Predictions of a model fitted to DFT for known or invented materials (not simulated directly).

When PdSeBr2 [P-1] is calculated with ML-r2SCAN+rVV10, the formation energy is -0.35 eV per atom.
We ran ML-r2SCAN meta-GGA on ScHf [Pmma] and found that its formation energy is 0.05 eV per atom.
When Pr4CuO7 [Pbca] is calculated with ML-r2SCAN+rVV10, the formation energy is -3.20 eV per atom.
We ran ML-r2SCAN meta-GGA on YPd3Au2 [Cmmm] and found that its formation energy is -0.65 eV per atom.
We ran ML-r2SCAN meta-GGA on Ga6FeSb3As3Ru4 [Pmn21] and found that its formation energy is -0.28 eV per atom.
When CsGaTeSe [C2/c] is calculated with ML-r2SCAN meta-GGA, the formation energy is -1.02 eV per atom.
We ran ML-r2SCAN meta-GGA on Cu2MgP [Pmmn] and found that its formation energy is -0.23 eV per atom.
We ran ML-r2SCAN meta-GGA on MgV2O6 [Amm2] and found that its formation energy is -2.61 eV per atom.
When AgBeAsO4 [C2] is calculated with ML-r2SCAN meta-GGA, the formation energy is -1.59 eV per atom.
When BaAg2SnS2Se2 [C2] is calculated with ML-r2SCAN+rVV10, the formation energy is -0.90 eV per atom.
We ran ML-r2SCAN meta-GGA on NbMoFePd [P31m] and found that its formation energy is 0.00 eV per atom.
When Cu3TiO4 [P-43n] is calculated with ML-r2SCAN meta-GGA, the formation energy is -1.48 eV per atom.